Estimates, from a fitted model

Typical ML-estimated Youngs modulus of Cd3.37Ge0.63N0.95: 61 GPa
Typical ML-estimated unit-cell parameter a of cubic TiP12Os4 (Im-3, #204): 7.4 Å
Typical ML-estimated coefficient of linear thermal expansion of cesium strontium chloride: 34 10⁻⁶/K
Typical ML-estimated refractive index n of praseodymium orthoniobate: 2.12
Typical ML-estimated fundamental gap of BaY2S4: 3.2 electronvolts
Typical ML-estimated fundamental gap of HoTa0.4Nb0.6O4: 4.5 electronvolts
Typical ML-estimated ionization energy of AgGaHfS4: 6.52 eV
Typical ML-estimated second-order elastic constant C11 of Im-3m NbMn: 307 GPa
Typical ML-estimated highest optical phonon frequency of BiRbS3: 11 THz
Typical ML-estimated Youngs modulus of Hf0.33Ta0.67C0.94: 504 GPa
Typical ML-estimated Debye θ of ErPt: 189 kelvin
Typical ML-estimated fundamental gap of B0.9Sr0.1O: 5.8 electronvolts